Estimates for ideal, clean interfaces

a rutile IrO₂(100)/hexagonal WC(101̄1) junction was studied in ML-estimated r2SCAN+rVV10, where its work of interfacial separation equals 4.21 J m-2. a cubic LaPt₂(110)/orthorhombic RuAs₂(010) junction was studied in ML-estimated r2SCAN+rVV10 (remark: this method failed a lab check: work of separation), where its work of interfacial separation equals 2.3 J m-2.